Surrogate-model predictions

Crystal	Functional	Remark	Work of separation [J/m²]
fcc Cu(100) on an orthorhombic FeAl6(001) substrate	ML-predicted r2SCAN+rVV10	-	2.93
Fm-3m HfC(100) on Fm-3m CrN(100)	ML-predicted r2SCAN+rVV10	this method failed a lab check: work of separation	1.49
A15 Cr3Si(110) on a tetragonal Pt3Ge(112) substrate	ML-predicted r2SCAN+rVV10	-	5.11
cubic CoSi2(110) on a cubic TiRu(111) substrate	ML-predicted r2SCAN+rVV10	-	4.42
P42/n Zr3Si(110) on Pnma ZrGe(110)	ML-predicted r2SCAN+rVV10	-	3.4
interface between Sb(0001) and NbSi2(0001)	ML-predicted r2SCAN+rVV10	this method has passed no lab check, and failed one on pairs that react	1.22
cubic YZn(100) on a hexagonal Zn(0001) substrate	ML-predicted r2SCAN+rVV10	-	2.37
bcc Na(100) on an antifluorite K2Te(111) substrate	ML-predicted r2SCAN+rVV10	this method failed a lab check: work of separation	0.23
tetragonal ZrAl3(101) on a rhombohedral KPrTe2(0001) substrate	ML-predicted r2SCAN+rVV10	this method failed a lab check: work of separation	0.44
P42/nmc ZrO2(100) on I41/a ZrGeO4(001)	ML-predicted r2SCAN+rVV10	-	1.2
Pm-3m YMg(100) on I4/mmm BaO2(001)	ML-predicted r2SCAN+rVV10	this method failed a lab check: work of separation	7.61
cubic ScPd3(100) on an orthorhombic BaNb2O6(001) substrate	ML-predicted r2SCAN+rVV10	this method failed a lab check: work of separation	1.97
fluorite-type HgF2(111) on a tetragonal Sr4P2O(110) substrate	ML-predicted r2SCAN+rVV10	-	2.33
orthorhombic CsCuO(100) on a tetragonal K2PdCl4(001) substrate	ML-predicted r2SCAN+rVV10	-	0.52
oP10-CrB4(100) on a cubic SrN2O6(100) substrate	ML-predicted r2SCAN+rVV10	this method failed a lab check: work of separation	2.32
tetragonal BaO2(110) on a cubic TiNiSn(110) substrate	ML-predicted r2SCAN+rVV10	-	1.64